Estimated by a model fitted to DFT

crystal  case  theory  remark  transition level for +2/0 relative to the VBM [eV]
monoclinic HfO2  substitutional Ca on the Hf site in the first coordination shell of substitutional Te on the O site  ML-estimated HSE06  shallow levels aren't counted  1.86